Rough figures, taken from calculations and perturbed at random.

The approximate r2SCAN value of the migration energy barrier along the [0 0 1] direction for migration of the zinc interstitial in β-silicon nitride (doubly positive) (remark: The lowest form's or the saddle's largest moves, in the smaller cell and then in HSE06, add up to over 0.8 Å, so HSE06's value is less sure) is 0.32 eV.
As for MgAu on GaAs(001) (remark: this method failed its lab check), the n-type Schottky barrier height with approximate r2SCAN with HSE06 band edges comes out at 0.5 eV.
The table lists the approximate r2SCAN acceptor level (0/-1) above Ev for the germanium-hydrogen pair (Ge_Al–H_i) in alpha-aluminum oxide (R-3c) as 4.94 eV.
With exchange and correlation described by approximate r2SCAN (Ansatz, on a learned potential's structure, grain ang: 15, mesh ang: 32, relaxed ang: 10), the mean segregation energy ΔE_seg per point defect for a Σ19(331) grain boundary in Rh with N in hole 1 is about -1.1 eV.
For reference, the approximate HSE06 with spin–orbit coupling ΔEv (GaAs0.4375P0.5625 relative to In0.5625Al0.4375As0.1875P0.8125) for GaAs0.4375P0.5625/In0.5625Al0.4375As0.1875P0.8125 on GaAs(001) is about 0.4 eV.
The approximate HSE06 value of the barrier to migration along the (0 0 1) plane for migration of the boron interstitial in aluminum nitride (singly negative, unpaired electrons: 2) (remark: If the spin changes on the way, to 0 unpaired electrons, the barrier in r2SCAN could be as low as 0.70 eV; In HSE06 the form with 0 unpaired electrons is 0.08 eV lower, and its own barrier is 0.64 eV) is about 2.1 eV.
The value we adopt for the approximate HSE06 segregation energy relative to bulk silicon of the Si0.5Ge0.5/Si(110) heterostructure with an interfacial Ge or Si atom replaced by In (impurity sheet density 1.19×10¹⁴ cm⁻²) (remark: the alloy is an ordered stand-in) is about -0.26 eV.
